Crystal  Method  Remark  Electron injection barrier [eV]
molybdenum dioxide (10-1) [P2_1/c]/barium titanate (110) [P4mm] stack  ML-r²SCAN+rVV10 with HSE06 band edges  this method failed a lab check  0.4
hafnium(0001) [P6_3/mmc]/bismuth silicon oxide (100) [I23] stack  ML-r²SCAN+rVV10 with HSE06 band edges  this method failed a lab check  0.9
I4/mcm CuAl2(211) on Fm-3m CeO2(111)  ML-r²SCAN+rVV10 with HSE06 band edges  this method failed a lab check  0.7
indium(101) [I4/mmm]/HfSnO4(101) [P-1] [baddeleyite (-101)] stack, lattice match 2  ML-r²SCAN+rVV10 with HSE06 band edges  this method failed a lab check  0.9
carbon(0001) [P6_3/mmc]/silver tetrafluoroaurate (100) [I4/mcm] stack  ML-r²SCAN+rVV10 with HSE06 band edges  this method failed a lab check  0.5
Pm-3m TmIn3(100) on Pna21 CdP2(100)  ML-r²SCAN+rVV10 with HSE06 band edges  this method failed a lab check; 4f levels left out  0.8
P63/mmc AlTi4N3(0001) on P63/mmc CuAlO2(10-10)  ML-r²SCAN+rVV10 with HSE06 band edges  this method failed a lab check  1.5
P42/mnm TaO2(110) on R-3 CaSnF6(01-12)  ML-r²SCAN+rVV10 with HSE06 band edges  this method failed a lab check  0.9
dizirconium silicide (101) [I4/mcm]/BaMg2Sb2(0001) [P-3m1] stack  ML-r²SCAN+rVV10 with HSE06 band edges  this method failed a lab check  0.3
Fm-3m Au(110) on P63mc GaN(0001)A, fit 2  ML-r²SCAN+rVV10 with HSE06 band edges  this method failed a lab check  1.1
calcium(100) [Fm-3m]/strontium titanate (100) [Pm-3m] stack  ML-r²SCAN+rVV10 with HSE06 band edges  this method failed a lab check  0.0
Im-3m Cs(100) on F-43m BeTe(110)  ML-r²SCAN+rVV10 with HSE06 band edges  this method failed a lab check  0.5
YRh2(110) [Fd-3m]/hafnium triselenide (001) [P2_1/m] stack  ML-r²SCAN+rVV10 with HSE06 band edges  this method failed a lab check  0.1
Pmmn RuB2(001) on P-3m1 BaMg2Bi2(0001)  ML-r²SCAN+rVV10 with HSE06 band edges  this method failed a lab check  0.3
P63/mmc Ti(0001) on F-43m InSb(111)A  ML-r²SCAN+rVV10 with HSE06 band edges  this method failed a lab check  0.0
V3Sn(100) [Pm-3n]/SrZnF4(001) [I4_1/a] stack  ML-r²SCAN+rVV10 with HSE06 band edges  this method failed a lab check  1.4
P-3m1 HfTe2(0001) on P42/mnm CoF2(110)  ML-r²SCAN+rVV10 with HSE06 band edges  this method failed a lab check  2.0
AuSn4(001) [Ccce]/TaOAs(11-1) [P2_1/c] stack  ML-r²SCAN+rVV10 with HSE06 band edges  this method failed a lab check  0.4
I41/amd Sn(110) on P21/c SrNb2O6(010)  ML-r²SCAN+rVV10 with HSE06 band edges  this method failed a lab check  0.5
lanthanum(0001) [P6_3/mmc]/sodium iodide (100) [Fm-3m] stack  ML-r²SCAN+rVV10 with HSE06 band edges  this method failed a lab check  0.7
titanium nitride (100) [Fm-3m]/tungsten trioxide (001) [P4/nmm] stack  ML-r²SCAN+rVV10 with HSE06 band edges  this method failed a lab check  -0.8
TmMg(100) [Pm-3m]/tellurium trioxide (11-20) [R-3c] stack, lattice match 2  ML-r²SCAN+rVV10 with HSE06 band edges  this method failed a lab check; 4f levels left out  -0.2
Pm-3m HoMg(100) on Ia-3 Gd2O3(110)  ML-r²SCAN+rVV10 with HSE06 band edges  this method failed a lab check; 4f levels left out  0.7
Pnma PdSi(011) on Pcca BiGaO3(001)  ML-r²SCAN+rVV10 with HSE06 band edges  this method failed a lab check  0.4
niobium nitride (10-10) [P-6m2]/CaIn2P2(10-10) [P6_3/mmc] stack  ML-r²SCAN+rVV10 with HSE06 band edges  this method failed a lab check  1.5
potassium(110) [Im-3m]/calcium metaantimonate (10-11) [P-31m] stack, lattice match 4  ML-r²SCAN+rVV10 with HSE06 band edges  this method failed a lab check  0.4
lutetium(10-10) [P6_3/mmc]/indium phosphide (100) [F-43m] stack  ML-r²SCAN+rVV10 with HSE06 band edges  this method failed a lab check  0.4
sodium(110) [Im-3m]/barium magnesium niobate (11-20) [P-3m1] stack  ML-r²SCAN+rVV10 with HSE06 band edges  this method failed a lab check  0.1
P63/mmc Ti3AlC2(0001) on P4mm PbTiO3(100)  ML-r²SCAN+rVV10 with HSE06 band edges  this method failed a lab check  0.1
NbIr(110) [P4/mmm]/tungsten trioxide (001) [P4/nmm] stack  ML-r²SCAN+rVV10 with HSE06 band edges  this method failed a lab check  -0.9
molybdenum ditelluride (001) [P2_1/m]/bismuth telluride (0001) [R-3m] stack  ML-r²SCAN+rVV10 with HSE06 band edges  this method failed a lab check  -0.4
silicon ditelluride (01-11) [P-3m1]/SrMg2Bi2(0001) [P-3m1] stack  ML-r²SCAN+rVV10 with HSE06 band edges  this method failed a lab check  1.2